Surrogate-model predictions

Compound & Space group & Case & Method & Remark & Result \\
\hline
theta-aluminium oxide & - & aluminum-hydrogen pair ($\mathrm{Al_{i}}$–$\mathrm{H_{i}}$) & ML-predicted HSE06 hybrid DFT & - & E$_{b}$ (neutral pair from neutral constituents, energy released on pairing) 4.61 eV \\
zinc blende boron nitride & - & migration of the bromine interstitial, q = -1 & ML-r2SCAN meta-GGA & - & migration barrier 2.57 eV \\
2H-molybdenum(IV) sulfide & - & boron-hydrogen pair ($\mathrm{B_{Mo}}$–$\mathrm{H_{i}}$) & ML-predicted HSE06 hybrid DFT & shallow levels aren't counted & acceptor ionization energy (0/-) 0.15 eV \\
alpha-quartz silicon(IV) oxide & - & arsenic-sodium pair ($\mathrm{As_{O}}$–$\mathrm{Na_{i}}$) & surrogate HSE06 hybrid DFT & - & E$_{b}$ (neutral pair from neutral constituents, energy released on pairing) 4.89 eV \\
HfZrO4 & Pc & Cd on Hf's site next to Si on Zr's site, an ordered alloy & ML-estimated HSE06 hybrid DFT & - & E$_{b}$ (Fermi level at the host's own trapped hole's level, energy released on pairing) 0.65 eV \\
zinc blende Si$_{0.5}$Ge$_{0.5}$ & - & defect pair of a tin-on-germanium substitution and a vanadium interstitial, chemically ordered alloy & ML-estimated HSE06 hybrid DFT & - & E$_{b}$ ($\mathrm{Sn_{Ge}}^{×}$ + $\mathrm{vanadium_{i}}^{••}$ → ($\mathrm{Sn_{Ge}}$-$\mathrm{vanadium_{i}}$)$^{••}$, energy released on pairing) 0.14 eV \\
polar orthorhombic hafnium dioxide & - & migration of the palladium interstitial, q = 0 & ML-r2SCAN meta-GGA & - & migration barrier 1.12 eV \\
wurtzite GaN & P63mc & In on Ga's site next to interstitial Cl & ML-estimated HSE06 hybrid DFT & - & E$_{b}$ (Fermi level in the middle of the gap, energy released on pairing) 0.03 eV \\